Estimated by a model fitted to DFT

## copper diselenide (010) (Pnnm) deposited on Ni3Sn4(20-1) (C2/m)
ML-predicted r²SCAN+rVV10 results
work of interfacial separation: 1.37 J m-2

## vanadium(110) (Im-3m) deposited on rhodium(III) oxide (001) (Pbcn)
ML-predicted r²SCAN+rVV10 results
remark: this method failed a lab check: work of separation
work of interfacial separation: 5.96 J m-2

## I-42d CuGaS2(101) on C2/m In2Ge2O7(010)
ML-predicted r²SCAN+rVV10 results
work of interfacial separation: 0.8 J m-2

## molybdenum diphosphide (010) (Cmc21) deposited on SrZn2P2(10-11) (P-3m1)
ML-predicted r²SCAN+rVV10 results
remark: this method failed a lab check: work of separation
work of interfacial separation: 0.8 J m-2

## indium bismuthide (102) (P4/nmm) deposited on HgIn(01-12) (R-3m)
ML-predicted r²SCAN+rVV10 results
work of interfacial separation: 0.73 J m-2

## titanium carbide (100) (Fm-3m) deposited on TiRe(110) (Pm-3m)
ML-predicted r²SCAN+rVV10 results
work of interfacial separation: 4.61 J m-2

## AuSn(10-10) (P63/mmc) deposited on TiRu(111) (Pm-3m)
ML-predicted r²SCAN+rVV10 results
work of interfacial separation: 3.46 J m-2

## SrAg5(10-10) (P6/mmm) deposited on silica(110) (I-42d)
ML-predicted r²SCAN+rVV10 results
remark: this method failed a lab check: work of separation
work of interfacial separation: 2.07 J m-2

## diiridium phosphide (100) (Fm-3m) deposited on molybdenum phosphide (0001) (P-6m2)
ML-predicted r²SCAN+rVV10 results
work of interfacial separation: 6.49 J m-2

## Ir3Ge7(110) (Im-3m) deposited on lanthanum yttrium oxide (001) (Pnma)
ML-predicted r²SCAN+rVV10 results
remark: this method failed a lab check: work of separation
work of interfacial separation: 1.77 J m-2

## Ti3AlN(110) (Pm-3m) deposited on RbTbS2(10-14) (R-3m)
ML-predicted r²SCAN+rVV10 results
remark: this method failed a lab check: work of separation
work of interfacial separation: 1.99 J m-2

## YGe(111) (Cmcm) deposited on nickel carbide (01-12) (R-3c)
ML-predicted r²SCAN+rVV10 results
work of interfacial separation: 3.29 J m-2